La2AlCuGe4Pt2 (#187), migration of the Cu interstitial, path: the easiest by ML-r2SCAN on a learned potential's paths -> migration barrier 0.38 eV